Properties predicted by machine learning for possibly hypothetical materials (not first-principles results)

Compound & Space group & Case & Theory & Remark & Result \\
\hline
non-crystalline Si–Ta–O (20.1 at.% Si, 11.3 at.% Ta and 68.6 at.% O) & - & - & ML-r²SCAN & a learned potential made the glass & estimated bandgap with tail states 4.1 eV \\
Sm2Bi4IBrO8 & P-1 & (010) surface, from the bulk band edges & ML-r²SCAN & 4f levels left out & valence band maximum below the vacuum level 6.3 eV \\
Zn (0001)/AlN (10−10) stack & - & - & ML-r2SCAN+rVV10 with HSE06 band edges & - & Schottky barrier Φn 2.7 eV \\
trigonal Ca₂SeCl₂ & P-3m1, No. 164 & (01-13) surface & ML-r²SCAN & - & valence band maximum below the vacuum level 5.8 eV \\
amorphous Al0.5Sc0.5O1.29N0.14 on GaAs & - & - & ML-r2SCAN with hybrid band edges & a learned potential made the glass; this method failed a lab check & barrier height for electrons going from the semiconductor to the insulator 2.1 eV \\
tetragonal La₂Pd₄AuAs₃ & P-4m2, No. 115 & - & ML-r²SCAN & - & ωp 3.5 eV \\
La2Au7Al3 & P2/m & (101) surface & ML-r²SCAN & - & work function 4.1 eV \\
monoclinic Ti₂Er₇N₁₀ & Pm, No. 6 & Va_N⁰ center, N-rich & ML-r²SCAN & - & E_form -0.2 eV \\
orthorhombic Tm₃InS₆ & Pnnm, No. 58 & - & ML-rev-vdW-DF2 & - & formation energy per atom -1.8 eV atom⁻¹ \\
monoclinic K₂SrPbO₄ & P2/c, No. 13 & (10-1) surface & ML-r²SCAN & - & DFT-r2SCAN adsorption energy of atomic oxygen 2.7 eV \\
orthorhombic ZnHfCu & Cmcm, No. 63 & - & ML-r²SCAN & - & formation energy per atom -0.2 eV atom⁻¹ \\
molybdenum containing dissolved nitrogen at 800 kelvin & - & - & ML-r²SCAN & - & free energy of grain boundary segregation -2.1 eV \\
AuSn/GaN (0001) & - & - & ML-r2SCAN with HSE06 band edges & this method failed a lab check & Schottky barrier Φn 1.0 eV \\
non-crystalline Ta–La–Si–O (14.8 at.% Ta, 12.2 at.% La, 5.9 at.% Si and 67.1 at.% O) & - & - & ML-HSE06 & a learned potential made the glass & estimated bandgap with tail states 5.1 eV \\
Cu₃Au (111)/baddeleyite-structured ZrO₂ (−111) stack & - & - & ML-r2SCAN+rVV10 with HSE06 band edges & - & Schottky barrier Φn 1.6 eV \\
rhombohedral Gd₂BeSiO₆ & R-3, No. 148 & - & ML-r2SCANh & - & estimated Eg 5.5 eV \\